formula, symmetry, functional, remark, gap slope with pressure [meV/GPa]
CaBiO2Cl, P21/m, ML-r2SCAN, -, -23
Ta4OI6, P63mc, ML-r2SCAN, -, 6
MgCo2O4 (magnesium cobaltite), P63, ML-r2SCAN, -, 3
SrB2C2, I4/mcm, ML-r2SCAN, -, -5
In3NiTlS7, P63, ML-r2SCAN, -, 7
Li2(NH3)8Te2, P-1, ML-r2SCAN+rVV10, -, 69
Sr2NiWO6 (strontium nickel tungstate), C2/m, ML-r2SCAN+U, -, -10
SrSiGe2O6, P2/c, ML-r2SCAN+U, -, 22
FeCu3SbAs3O8, Cm, ML-r2SCAN+rVV10, -, -10
Ca2HfAl2F14, I-42m, ML-r2SCAN, -, 53
MgIr2HfS6, R3, ML-r2SCAN, -, 11
Ca4HfAs4, P42/nmc, ML-r2SCAN+rVV10, -, -35
TlSi3NiIO10, P312, ML-r2SCAN, -, -22
CaAl2O4 (calcium monoaluminate), P21, ML-r2SCAN, -, 54
FrGa(SO4)2, P-3, ML-r2SCAN, -, 122
LiCuSe, F-43m, ML-r2SCAN+rVV10, -, 64
Rb5SiP3, Pnma, ML-r2SCAN+rVV10, -, 38
BaCd2HgSe2S2, R3m, ML-r2SCAN+rVV10, -, 38
N18H20K2O12, P-1, ML-r2SCAN+rVV10, -, -46
In5Ag3Br14, Cmmm, ML-r2SCAN+U, -, -126
SmAl3(BO3)4, C2/c, ML-r2SCAN, 4f levels left out, 11
Hg4RuO6, R-3c, ML-r2SCAN, -, -21
C5H6N2O5, P-1, ML-r2SCAN+rVV10, -, -82
K2CaSnS4, P2/m, ML-r2SCAN+rVV10, -, 28
ordered Hg0.8Zn0.2Se, I-4, ML-r2SCAN+rVV10, -, 32
Sr3SnSe4, Cmmm, ML-r2SCAN+rVV10, -, -62
Ba2MgCl6, Cmce, ML-r2SCAN, -, -31
RhAsSe, P213, ML-r2SCAN, -, 12
RhBr3, C2/m, ML-r2SCAN+rVV10, -, -41
Sr3Gd2O6, I4/mmm, ML-r2SCAN+U, -, 11
Sr2MgTa4Sb2O18, Pbcn, ML-r2SCAN+U, -, 39
Cs4FeAsS6, P21/c, ML-r2SCAN+rVV10, -, -15